Surrogate-model predictions

R-3m NaHoS2(0001)/P-3m1 CaMg2Sb2(0001)
functional: surrogate r²SCAN+rVV10
work of separation: 0.7 J/m²

P-6m2 TaN(10-10)/P4mm PbTiO3(210)
functional: surrogate r²SCAN+rVV10
remark: this method failed a lab check: work of separation
work of separation: 1.4 J/m²

Fm-3m YP(100)/Pnma NdScO3(001)
functional: surrogate r²SCAN+rVV10
remark: this method failed a lab check: work of separation
work of separation: 1.2 J/m²

Pm-3m FeCo(110)/Fm-3m YP(100)
functional: surrogate r²SCAN+rVV10
work of separation: 2.3 J/m²

P6/mmm ThIr5(0001)/Pnma NdGaO3(110)
functional: surrogate r²SCAN+rVV10
remark: this method failed a lab check: work of separation
work of separation: 2.2 J/m²

P42/mnm TiO2(101)/P-31m CaSb2O6(10-11)
functional: surrogate r²SCAN+rVV10
work of separation: 1.3 J/m²

I4/mmm NbPd3(101)/Cmcm ZrSi2(021)
functional: surrogate r²SCAN+rVV10
work of separation: 3.9 J/m²

P6/mmm NdGa2(0001)/P42/nmc ZrO2(100)
functional: surrogate r²SCAN+rVV10
remark: this method failed a lab check: work of separation
work of separation: 1.8 J/m²